Estimated by a model fitted to DFT

| Compound | Space group | Case | Method | Result |
|---|---|---|---|---|
| MgO | - | Li(Mg)–Y(Mg) pair | surrogate HSE | E_bind for Li(Mg)′ + Y(Mg)• ⇌ (Li(Mg)–Y(Mg))× (positive = bound) 0.56 eV |
| HfO2 | Pca21 | F on O's site next to P on O's site | ML-HSE | E_bind for neutral defects (positive = bound) 3.54 eV |
| monoclinic ZrO2 | - | B(Zr)–Ga(Zr) pair | surrogate HSE | E_bind for Fermi energy at the conduction band edge (positive = bound) 0.13 eV |
| β-Ga2O3 | - | defect pair of a F dopant on an O site and vanadium in an interstitial position | surrogate HSE | E_bind for F(O)• + vanadium(i)• ⇌ (F(O)–vanadium(i))•• (positive = bound) -0.32 eV |